- film of TiAl3 (112) (I4/mmm) on CdF2 (111) (Fm-3m): ML-r2SCAN+rVV10 with HSE06 band edges (remark: this method failed a lab check) E_F − E_v at the interface 5.04 eV
- film of Ag (100) (Fm-3m) on AlGaN2 (100) (Pmc2_1) [wurtzite (11-20)], coincidence cell 3: ML-r2SCAN+rVV10 with HSE06 band edges (remark: this method failed a lab check) E_F − E_v at the interface 2.28 eV
- film of Ta2N (11-2-1) (P-31m) on NbO2 (101) (I4_1/a): ML-r2SCAN+rVV10 with HSE06 band edges (remark: this method failed a lab check) E_F − E_v at the interface 1.15 eV
- film of Pd7Se4 (100) (P2_12_12) on SiGe (110) (F-43m): ML-r2SCAN+rVV10 with HSE06 band edges (remark: this method failed a lab check) E_F − E_v at the interface 0.22 eV